Machine-learning estimates, not calculations

Formula; Symmetry; Case; Functional; Remark; Result
HfO2; Pca21; La on the Hf site adjacent to the K interstitial (La_Hf–K_i); ML-estimated HSE06; shallow levels aren't counted; donor level (+1/0) above Ev 0.61 eV
BN; F-43m; O on N's site next to interstitial Cr; ML-estimated HSE06; shallow levels aren't counted; donor level (+1/0) above Ev 4.07 eV
anatase TiO2; I41/amd; Al on the Ti site adjacent to Na on the Ti site (Al_Ti–Na_Ti); ML-predicted HSE06; shallow levels aren't counted; double acceptor level (−1/−2) above Ev 1.28 eV
zinc-blende GaAs; F-43m; Ti on Ga's site next to interstitial H; estimated HSE06; shallow levels aren't counted; double donor level (+2/+1) above Ev 0.24 eV
wurtzite AlN; -; Re on the Al site adjacent to the O interstitial (Re_Al–O_i); ML-HSE06; shallow levels aren't counted; donor level (+1/0) above Ev 2.03 eV
theta-Al2O3; -; Fe on the Al site adjacent to Na on the Al site (Fe_Al–Na_Al); ML-HSE06; shallow levels aren't counted; double donor level (+2/+1) above Ev 0.03 eV
c-Si; -; substitutional Ga atom adjacent to the vanadium interstitial; ML-predicted HSE06; shallow levels aren't counted; donor level (+1/0) above Ev 0.88 eV
m-ZrO2; -; Nb on the Zr site adjacent to W on the Zr site (Nb_Zr–W_Zr); ML-HSE06; shallow levels aren't counted; acceptor ionization energy (0/−1) 4.42 eV
4H-SiC; P63mc; Re on the C site adjacent to Sc on the Si site (Re_C–Sc_Si); surrogate HSE06; shallow levels aren't counted; acceptor ionization energy (0/−1) 2.93 eV
diamond-cubic Ge; -; substitutional Mn atom adjacent to a substitutional Si atom (Mn_Ge–Si_Ge); estimated HSE06; shallow levels aren't counted; donor level (+1/0) above Ev 0.08 eV
cubic CaF2; -; Mg on the Ca site adjacent to the Ni interstitial (Mg_Ca–Ni_i); ML-HSE06; shallow levels aren't counted; acceptor ionization energy (0/−1) 8.75 eV
InGaZnO4; P2/m; Ge on the Ga site adjacent to Li on the Zn site (Ge_Ga–Li_Zn), compositionally ordered alloy; ML-HSE06; shallow levels aren't counted; donor level (+1/0) above Ev 0.22 eV
2H-MoS2; -; Ti on the Mo site adjacent to the F interstitial (Ti_Mo–F_i); surrogate HSE06; shallow levels aren't counted; triple acceptor level (−2/−3) above Ev 1.15 eV
zinc-blende CdTe; -; Mg on the Cd site adjacent to P on the Cd site (Mg_Cd–P_Cd); ML-predicted HSE06; shallow levels aren't counted; transition level (+1/−1) above Ev 1.3 eV
β-Si3N4; P63/m; Sc on the Si site adjacent to a Si antisite on the N site (Sc_Si–Si_N); surrogate HSE06; shallow levels aren't counted; donor level (+1/0) above Ev 2.13 eV
beta-Ga2O3; C2/m; C on the O site adjacent to an O antisite on the Ga site (C_O–O_Ga); estimated HSE06; shallow levels aren't counted; acceptor ionization energy (0/−1) 3.54 eV